These calculated values have been blurred a little, so none is exact

{"compound": "4H-SiC", "system": "Mg_Si-O_C pair", "method": "approximate HSE06", "position of the 0/-1 level above the VBM [eV]": 2.86}
{"compound": "zinc-blende GaSb", "space_group": "F-43m", "system": "Ga on Sb's site next to a vacancy of Sb", "method": "approximate HSE06", "remark": "Ga_Sb–v_Sb(0) may not be converged; Ga_Sb–v_Sb can rearrange into a lower defect", "E(0/-1) − E_VBM [eV]": 0.49}
{"compound": "cubic Y2O3", "space_group": "Ia-3", "system": "Al on the Y sublattice next to the O vacancy", "method": "approximate HSE06", "transition level above valence band (-1/-2) [eV]": 5.06}
{"compound": "α-quartz SiO2", "system": "Li atom at an interstitial site beside C replacing an O atom", "method": "approximate HSE06", "0/-1 thermodynamic level (from VBM) [eV]": 4.62}
{"compound": "A-La2O3", "system": "missing lanthanum atom paired with a V_O vacancy", "method": "approximate HSE06", "remark": "the host may rearrange around v_La–v_O(+2); a lower state of v_La–v_O(+2) may be missing; the host may rearrange around v_La–v_O(+1)", "energy of the +2/+1 transition above the valence band top [eV]": 0.99}
{"compound": "monoclinic ZrO2", "space_group": "P21/c", "system": "Ga_Zr-Ta_Zr pair", "method": "approximate HSE06", "energy of the +1/0 transition above the valence band top [eV]": 0.83}
{"compound": "silicon", "system": "zinc at a silicon site beside substitutional aluminum on the silicon sublattice", "method": "approximate HSE06", "0/-1 thermodynamic level (from VBM) [eV]": 0.27}
{"compound": "tetragonal SrTiO3", "space_group": "I4/mcm", "system": "nearest-neighbor pair of an extra, interstitial H atom and Mg on the Ti site", "method": "approximate HSE06", "remark": "sensitive to the host's soft mode; the perfect host can distort, which the reference lacks; the host may rearrange around Mg_Ti–H_i(+1)", "energy of the +1/-1 transition above the valence band top [eV]": 0.75}
{"compound": "diamond", "system": "nearest-neighbour pair of a single H interstitial and Be on the C sublattice", "method": "approximate HSE06", "ε(0/-1) above the valence band maximum [eV]": 1.45}
{"compound": "wurtzite ZnO", "system": "nearest-neighbor pair of substitutional Cl on the O sublattice and Ag at a Zn site", "method": "approximate HSE06", "position of the +1/0 level above the VBM [eV]": 0.69}
{"compound": "crystalline InGaZnO4, with Ga and Zn ordered in rows", "system": "complex of N occupying one O site and the V_Ga defect at nearest-neighbour separation", "method": "approximate HSE06", "remark": "the host may rearrange around N_O–v_Ga(+1); the host may rearrange around N_O–v_Ga(0)", "transition level above valence band (+1/0) [eV]": 1.97}
{"compound": "monoclinic HfO2", "system": "F on O's site next to a vacancy of Hf", "method": "approximate HSE06", "remark": "the host may rearrange around F_O–v_Hf(-1)", "position of the -1/-3 level above the VBM [eV]": 1.61}
{"compound": "HfZrO4", "space_group": "Pc", "system": "C substituting for O adjacent to a single W atom replacing Hf, an ordered alloy", "method": "approximate HSE06", "remark": "some electrons of C_O–W_Hf(-4) may be the host's own", "-2/-4 level relative to the VBM [eV]": 5.24}
{"compound": "hexagonal GaN", "system": "nearest-neighbor pair of the Ga vacancy and In in place of one Ga atom", "method": "approximate HSE06", "remark": "In_Ga–v_Ga can rearrange into a lower defect", "0/-1 ionization level above the VBM [eV]": 1.48}
{"compound": "zinc-blende GaP", "space_group": "F-43m", "system": "Cd on Ga's site next to Mg on Ga's site", "method": "approximate HSE06", "ε(0/-1) − E_V [eV]": 0.04}
{"compound": "α-Al2O3", "space_group": "R-3c", "system": "first-neighbour pair formed by a single H interstitial and interstitial H", "method": "approximate HSE06", "position of the +2/0 level above the VBM [eV]": 3.73}
{"compound": "rutile GeO2", "space_group": "P42/mnm", "system": "Ga on the Ge sublattice adjacent to a single As atom replacing Ge", "method": "approximate HSE06", "remark": "at or just beyond a band edge in HSE06", "0/-2 level, VBM-referenced [eV]": 4.21}
{"compound": "hafnon (HfSiO4)", "system": "substitutional Al on the Si site paired with a single O vacancy at nearest-neighbour distance", "method": "approximate HSE06", "-1/-2 ionization level above the VBM [eV]": 6.7}
{"compound": "β-Si3N4", "system": "C atom occupying a Si site paired with a Ti atom occupying a Si site", "method": "approximate HSE06", "-1/-2 ionization level above the VBM [eV]": 3.95}
{"compound": "zinc-blende CdTe", "system": "As on Te's site next to P on Te's site", "method": "approximate HSE06", "remark": "a lower state of As_Te–P_Te(+1) may be missing", "transition level above valence band (+2/+1) [eV]": -0.38}
{"compound": "MgO", "space_group": "Fm-3m", "system": "Li_Mg substitutional defect next to Li at a site normally held by Mg", "method": "approximate HSE06", "location of ε(0/-1) above the valence band edge [eV]": 0.67}
{"compound": "zinc-blende GaAs", "system": "nearest-neighbour configuration of Cu on the Ga sublattice and C on the As sublattice", "method": "approximate HSE06", "-1/-2 ionization level above the VBM [eV]": 0.35}
{"compound": "bixbyite In2O3", "system": "Si on the In sublattice and the N-on-O substitution on neighbouring sites", "method": "approximate HSE06", "thermodynamic charge transition level (+4/+3) from the valence band [eV]": 0.8}
{"compound": "2H-WS2", "space_group": "P63/mmc", "system": "1NN complex of O substituting for S with the V_S defect", "method": "approximate HSE06", "0/-1 ionization level above the VBM [eV]": 0.52}